A machine-learned model estimated all of the following values to approximate the stated functional; they are not calculations or measurements. Some random noise has been added.

Surrogate HSE06 puts the stepwise interstitial binding energy for interstitial boron bound to a complex of one vacancy and two Se on adjoining lattice sites in diamond cubic Si (Fd-3m) (remark: all defects neutral) at about 3.4 eV.
Going by surrogate HSE06, the binding energy of the added interstitial for interstitial boron attached to a single Zn2V defect in diamond cubic Si (Fd-3m) (remark: all defects neutral) should be 4.7 eV.
Surrogate HSE06 pairing energy (positive means attraction) for neutral defects for Ba on Ge's site next to interstitial Nb in zinc-blende SiGe (F-43m, an ordered alloy): 2.4 eV.
Here the interstitial trapping energy for the Ru_i defect held at a dopant-vacancy complex of composition In3V in α-Ge (remark: all defects neutral) is given by surrogate HSE06 as about 1.6 eV.
With the surrogate HSE06 functional, the binding energy (positive if they attract) (between neutral defects) for a vacancy of Si next to Sc on Ge's site in zinc-blende SiGe (F-43m, an ordered alloy) works out to 3.1 eV.
Applied to interstitial copper held at the B4V cluster in germanium, surrogate HSE06 gives the trapping energy (energy released when the neutral cluster binds one more neutral interstitial) as 2.6 eV.
Q: What is the surrogate HSE06 binding energy of the added interstitial for Si (elemental silicon) containing interstitial oxygen attached to a dopant-vacancy complex of composition AsV (remark: all defects neutral)? A: about 2.37 eV.
